Surrogate-model predictions

Compound & Space group & Case & Theory & Result \\
\hline
h-BN & P63/mmc & interstitial H next to interstitial Ni & ML-HSE06 & binding energy E$_b$ for E$_F$ = E$_v$ + E$_g$/2 (energy cost of separating the pair) 1.59 eV \\
wurtzite GaN & P63mc & C on Ga's site next to interstitial Li & ML-predicted HSE06 & binding energy E$_b$ for ($\mathrm{C_{Ga}}$–$\mathrm{Li_{i}}$)$^{×}$ formed from $\mathrm{C_{Ga}}^{•}$ + $\mathrm{Li_{i}}^{•}$ + 2 e⁻ (energy cost of separating the pair) 0.95 eV \\
monoclinic HfO2 & P21/c & Mg on Hf's site next to P on O's site & surrogate HSE06 & binding energy E$_b$ for ($\mathrm{Mg_{Hf}}$–$\mathrm{P_{O}}$)$^{•••••}$ formed from $\mathrm{Mg_{Hf}}^{×}$ + $\mathrm{P_{O}}^{•••••}$ (energy cost of separating the pair) 4.17 eV \\
3C-carborundum & - & defect pair of Cl on the C site and I on the Si site & surrogate HSE06 & binding energy E$_b$ for n-type limit, E$_F$ = E$_c$ (energy cost of separating the pair) 1.9 eV \\
hafnium zirconate (HfZrO$_4$) & Pc & defect pair of S on the O site and Si on the Zr site, ordered alloy structure & ML-estimated HSE06 & binding energy E$_b$ for ($\mathrm{S_{O}}$–$\mathrm{Si_{Zr}}$)$^{••••••••}$ formed from $\mathrm{S_{O}}^{••••••}$ + $\mathrm{Si_{Zr}}^{•}$ + h⁺ (energy cost of separating the pair) 2.86 eV \\
cubic indium sesquioxide & - & defect pair of Cu on the In site and Li on the In site & ML-predicted HSE06 & binding energy E$_b$ for ($\mathrm{Cu_{In}}$–$\mathrm{Li_{In}}$)$^{••}$ formed from $\mathrm{Cu_{In}}^{•}$ + $\mathrm{Li_{In}}^{•}$ (energy cost of separating the pair) 0.69 eV \\
diamond cubic elemental silicon & Fd-3m & defect pair of a substitutional Bi atom and a substitutional Pd atom & ML-estimated HSE06 & binding energy E$_b$ for ($\mathrm{Bi_{Si}}$–$\mathrm{Pd_{Si}}$)$^{×}$ formed from $\mathrm{Bi_{Si}}^{•}$ + $\mathrm{Pd_{Si}}$′ (energy cost of separating the pair) 0.57 eV \\
germanium-I & - & defect pair of an interstitial Cr atom and an interstitial Li atom & ML-predicted HSE06 & binding energy E$_b$ for n-type limit, E$_F$ = E$_c$ (energy cost of separating the pair) 0.41 eV \\
B4 zinc monoxide & - & defect pair of an O vacancy and an interstitial Mn atom & ML-predicted HSE06 & binding energy E$_b$ for p-type limit, E$_F$ = E$_v$ (energy cost of separating the pair) -1.98 eV \\
α-quartz SiO2 & P3221 & interstitial Cu next to interstitial F & surrogate HSE06 & binding energy E$_b$ for p-type limit, E$_F$ = E$_v$ (energy cost of separating the pair) -0.33 eV \\
beta-trisilicon tetranitride & - & defect pair of Ga on the Si site and Hf on the Si site & surrogate HSE06 & binding energy E$_b$ for ($\mathrm{Ga_{Si}}$–$\mathrm{Hf_{Si}}$)$^{×}$ formed from $\mathrm{Ga_{Si}}^{×}$ + $\mathrm{Hf_{Si}}^{×}$ (energy cost of separating the pair) 0.08 eV \\
cubic diamond (carbon) & - & defect pair of a substitutional La atom and a C vacancy & ML-predicted HSE06 & binding energy E$_b$ for ($\mathrm{La_{C}}$–$\mathrm{V_{C}}$)′′′ formed from $\mathrm{La_{C}}$′ + $\mathrm{V_{C}}$′′ (energy cost of separating the pair) 8.84 eV \\
wurtzite aluminium nitride & - & defect pair of Hf on the Al site and an interstitial Fe atom & ML-HSE06 & binding energy E$_b$ for neutral pair from neutral constituents (energy cost of separating the pair) 0.84 eV \\
alpha-aluminium oxide & R-3c & defect pair of As on the O site and Sn on the Al site & ML-HSE06 & binding energy E$_b$ for ($\mathrm{As_{O}}$–$\mathrm{Sn_{Al}}$)$^{••••}$ formed from $\mathrm{As_{O}}^{•••}$ + $\mathrm{Sn_{Al}}^{•}$ (energy cost of separating the pair) -0.86 eV \\
monoclinic gallia & - & defect pair of Se on the O site and interstitial O & ML-predicted HSE06 & binding energy E$_b$ for ($\mathrm{Se_{O}}$–$\mathrm{O_{i}}$)$^{•••••}$ formed from $\mathrm{Se_{O}}^{••••}$ + $\mathrm{O_{i}}^{•}$ (energy cost of separating the pair) 0.71 eV \\
ceria (cerium(IV) oxide) & - & defect pair of Hf on the Ce site and Nb on the Ce site & ML-predicted HSE06 & binding energy E$_b$ for ($\mathrm{Hf_{Ce}}$–$\mathrm{Nb_{Ce}}$)$^{••}$ formed from $\mathrm{Hf_{Ce}}^{•}$ + $\mathrm{Nb_{Ce}}^{•}$ (energy cost of separating the pair) 0.25 eV \\